Estimated by a model fitted to DFT

| Crystal | Space group | System | Theory | Remark | Result |
|---|---|---|---|---|---|
| monoclinic ZrO2 | - | In substituting for Zr next to Cd substituting for Zr | ML-predicted HSE06 | shallow levels aren't counted | transition level above valence band (-1/-3) 1.55 eV |
| beta-Si3N4 | - | interstitial Na atom next to Sn substituting for Si | ML-predicted HSE06 | shallow levels aren't counted | transition level above valence band (+1/-1) 3.42 eV |
| zinc blende CdTe | - | interstitial Na atom next to Br substituting for Te | surrogate HSE06 | shallow levels aren't counted | transition level above valence band (+2/0) 1.4 eV |
| wurtzite GaN | P63mc, hexagonal | native Ga interstitial next to Fe substituting for Ga | estimated HSE06 | shallow levels aren't counted | transition level above valence band (+2/0) 2.62 eV |
| baddeleyite-type HfO2 | - | interstitial Fe atom next to Al substituting for Hf | ML-predicted HSE06 | shallow levels aren't counted | transition level above valence band (+1/0) 2.83 eV |
| α-quartz SiO2 | P3221 | Sn on Si's site next to Zn on Si's site | estimated HSE06 | shallow levels aren't counted | transition level above valence band (0/-1) 2.03 eV |
| 4H-SiC | - | interstitial Mn atom next to Be substituting for Si | ML-HSE06 | shallow levels aren't counted | transition level above valence band (+2/+1) 0.03 eV |
| tetragonal SrTiO3 | I4/mcm | As on Sr's site next to Hf on Ti's site | estimated HSE06 | shallow levels aren't counted | transition level above valence band (+3/+1) 1.42 eV |
| cubic BAs | - | Cl substituting for As next to As on the B site | surrogate HSE06 | shallow levels aren't counted | transition level above valence band (+1/0) 1.12 eV |
| Si-I | - | interstitial Na atom next to an interstitial Mn atom | ML-estimated HSE06 | shallow levels aren't counted | transition level above valence band (+1/0) 1.06 eV |
| wurtzite AlN | P63mc, hexagonal | N vacancy defect next to La substituting for Al | ML-predicted HSE06 | shallow levels aren't counted | transition level above valence band (+2/+1) 1.44 eV |
| bixbyite In2O3 | Ia-3, cubic | K substituting for In next to Fe substituting for In | ML-estimated HSE06 | shallow levels aren't counted | transition level above valence band (+1/0) 0.54 eV |